* tetragonal Rh₂Te (space group I4/mmm, tetragonal): ML-DFT-HSE06 estimated bandgap 0.00 eV
* tetragonal Na₄Ag₅H₂ (space group P4/mnc, tetragonal): ML-DFT-HSE06 estimated bandgap 0.00 eV
* monoclinic HfNb₆Mo₂ (space group C2/m, monoclinic), (110) surface plane: ML-DFT-r2SCAN WF 3.78 eV
* Na3CeV2Se6 (space group C2/m): ML-DFT-HSE06 estimated bandgap 0.61 eV
* Ta5NbNi16Sb4 (space group R-3m): ML-DFT-r2SCAN formation energy per atom -0.25 eV/atom
* orthorhombic K₂ZnH₄ (space group Pnma, orthorhombic), (100) surface plane, from the bulk band edges: ML-DFT-r2SCAN E_vac − E_VBM 4.41 eV
* cubic Nb (space group Im3̄m, cubic), single gallium impurity atom: ML-DFT-r2SCAN dissolution energy from the elemental solute -0.79 eV
* hexagonal Mg₃Pt₂Sn₂ (space group P6₃/mmc, hexagonal), (112̄1) surface plane: ML-DFT-r2SCAN surface energy per unit area 0.98 J/m^2
* triclinic ZnIn₂TeSe₃ (space group P1, triclinic), Sn-for-In substitution (Sn(In)): ML-r2SCAN+rVV10 with HSE06 band edges (remark: further charges may be stable) (+/0) charge transition level above the VBM 1.42 eV
* glassy Bi-Si-Al-O-N (cation ratio Bi:Si:Al = 64:28:8, N/(N+O) = 0.34): ML-DFT-r2SCAN (remark: a learned potential made the glass) static dielectric constant ε0 20.8
* Li2TiS3 (space group Fddd): ML-DFT-r2SCAN effective mass (holes) 0.61 mₑ
* orthorhombic Tm₅ZrIr₆ (space group Cmmm, orthorhombic): ML-DFT-r2SCAN rigidity modulus 52 GPa
* orthorhombic Pd₂AuSb (space group Pmmn, orthorhombic), (001) surface plane: ML-r2SCAN+rVV10 WF 4.85 eV
* monoclinic Nb₅V₇O₃₀ (space group P2, monoclinic): ML-r2SCAN+rVV10 formation energy per atom -2.67 eV/atom
* AgYTe₂(001) (P4̄2₁m) on zirconia(110) (Pca2₁): ML-r2SCAN+rVV10 with HSE06 band edges ΔEv (AgYTe₂ relative to ZrO₂) 3.43 eV
* amorphous Be0.8Nb0.2O1.3 on 4H-SiC: ML-r2SCAN with hybrid band edges (remark: a learned potential made the glass; this method failed a lab check) conduction-edge offset (Be₀.₈Nb₀.₂O₁.₃ relative to 4H-SiC) 0.39 eV